Machine-learning estimates, not calculations

film of hexagonal Pt2B(10-10) on orthorhombic LaYO3(001)
functional: surrogate r²SCAN+rVV10
remark: this method failed a lab check: work of separation
work of separation W_sep: 2 J/m²

Fm-3m ThSe(100) on P43212 Y2Ge2O7(001)
functional: surrogate r²SCAN+rVV10
remark: this method failed a lab check: work of separation
work of separation W_sep: 1.7 J/m²

film of rhombohedral RbSmSe2(0001) on chalcopyrite CuInTe2(110)
functional: surrogate r²SCAN+rVV10
work of separation W_sep: 0.3 J/m²

film of face-centered cubic Au(100) on cubic Ba3SnO(100)
functional: surrogate r²SCAN+rVV10
work of separation W_sep: 2 J/m²